Please note that all values here are machine-learned estimates of the indicated method's results, not actual calculations or measurements. Some random noise has been added.

The entry for a film of Nb(110) on FeB-type HfSi(210) with H at 1/2 monolayer coverage at the interface (remark: this method has passed no lab check, and failed one on pairs that react) records the ML-r2SCAN+rVV10 relaxed work of adhesion as about 3.34 J/m2.
System: the Pt(001)/TeO2(101) (paratellurite structure) interface with 5.4 atoms/nm² of N (remark: not checked against measurements); functional: ML-r2SCAN; impurity-modified work of separation: 0.05 J/m².
Checked the ML-r2SCAN+rVV10 interfacial work of separation (both surfaces relaxed, impurity retained by the one that binds it more strongly) for RuAl(110) deposited over 6.0 atoms of F per square nanometre on RuB2(210) (ruthenium diboride structure) (remark: this method has passed no lab check, and failed one on pairs that react) and got 2.1 J/m².
Using ML-r2SCAN, we find that the work of separation after relaxation for Li(110) in contact with ζ-Fe2N-type Mo2C(111) across an interface containing 5.1 atoms of H per square nanometre (remark: not checked against measurements) is 2.60 J/m².
We report the ML-r2SCAN+rVV10 interfacial work of separation (both surfaces relaxed, impurity retained by the one that binds it more strongly) for the Sb(0001)/ruthenium diboride-type RuB2(110) boundary decorated with F at 0.62 monolayer coverage (remark: this method has passed no lab check, and failed one on pairs that react) as about 0.7 J/m².
For the relaxed work of separation (impurity left on the energetically preferred surface) of Sn(100) on HfN(001) (rock salt structure) with 12.5 Si atoms per square nanometre between them (remark: this method has passed no lab check, and failed one on pairs that react), ML-r2SCAN+rVV10 yields about 1.4 J/m2.
For the relaxed separation work (lower of the values for leaving the impurity on the film or on the substrate) for Au(111) on Ti-ended PbTiO3(100) (tetragonal perovskite structure) with Mg at 4.6 atoms per nm² where the two meet (remark: this method failed a lab check: a work of adhesion's change between two substrates), the ML-r2SCAN+rVV10 value is 2.1 J/m².
The ML-r2SCAN result for the work of separation (relaxed separated slabs minus the joined interface, per unit area, with the impurity on its preferred side) of the Al3Sc(111)/Al-ended V2AlC(0001) (211 MAX structure) junction incorporating Cl at an areal density of 4.3 nm^-2 (remark: not checked against measurements) is 0.06 J/m².
Based on ML-r2SCAN+rVV10, the relaxed film-substrate work of separation for B-ended TiB2(0001) (aluminium diboride structure) coated with Au(111), with B impurities at 1.8e14 cm⁻² at the boundary (remark: this method has passed no lab check, and failed one on pairs that react) is estimated at 2.33 J/m2.
